Machine-learned estimates follow: all values approximate what the named method would give, and none is a calculation or measurement. Some random noise has been added.

Going by estimated HSE06, the E_bind (neutral pair from neutral constituents, > 0 is attractive) for a defect pair of substitutional copper on the silicon site and substitutional tin on the silicon site (CuSi–SnSi) in ZrSiO4 (#141) should be 0.6 eV.
The estimated r2SCAN number for the relaxed separation energy per unit area of the interface between Pd(001) and RuO₂(101) containing H at 0.40 monolayer coverage (remark: not checked against measurements) is about 1.54 J/m².
For the work of adhesion (energy per area to part the interface into relaxed surfaces, leaving the impurity where the energy is lower) for Cr(110) on N-ended ε-TaN-type TaN(112̄1) with 1.3e15 O atoms per square centimetre trapped beneath the film (remark: not checked against measurements), the estimated r2SCAN value is 1.4 J/m².
Going by estimated HSE06, the incremental binding energy (separate cluster and interstitial minus the combined complex, all neutral) for the defect in diamond cubic Si (Fd-3m) made by adding Ti at an interstitial site to the vacancy-dopant cluster Te4V should be -0.08 eV.
The binding energy Eb (neutral pair from neutral constituents, isolated defects minus complex) obtained with estimated HSE06 for the Al_Ga–Cd_Ga pair in zinc blende GaSb (F-43m, #216) is about 0.6 eV.
Evaluating the trap binding energy (last interstitial only, all species neutral, positive if trapped) for an interstitial Ni atom attached to a cluster of four Bi substituted next to a vacancy in diamond-cubic Ge (Fd-3m) with estimated HSE06 gives 0.48 eV.
Here the interface segregation energy (lowest-energy interface site minus semiconductor bulk site) for Zn on a host lattice site in the interfacial region of Mo/Si(110) (remark: an idealized interface) is given by estimated r2SCAN as -1.9 eV.
With exchange and correlation described by estimated HSE06, the binding energy (neutral pair from neutral constituents, positive if bound) for a defect pair of As at the Al position and Fe at an interstitial site (As_Al–Fe_i) in corundum (Al2O3) is 1.2 eV.
The estimated HSE06 number for the binding energy of the added interstitial of an extra Al atom between lattice sites added to a dopant-vacancy complex of composition Zn4V in Si (remark: all defects neutral) is about 3.2 eV.
The relaxed separation work (lower of the values for leaving the impurity on the film or on the substrate) for Al(111) bonded to MoSi₂(101) with an amount of Ti equivalent to 3/4 ML in between (remark: this method has passed no lab check, and failed one on pairs that react), according to estimated r2SCAN+rVV10, is 3.60 J/m².
